Surrogate-model predictions

| crystal | space group | system | method | result |
|---|---|---|---|---|
| BN | - | +2 state of Be atom at an interstitial site, zinc-blende | estimated r2SCAN | migration barrier 1.54 eV |
| MgO | - | interstitial Mn atoms in the +3 charge state, rock-salt | ML-HSE06 | activation energy for migration 0.96 eV |
| ZrO2 | P21/c | +3 state of interstitial Cl atoms, monoclinic | surrogate r2SCAN | migration energy 2.1 eV |
| BeO | P63mc | As interstitial [-1], wurtzite | ML-predicted r2SCAN | migration enthalpy 1.38 eV |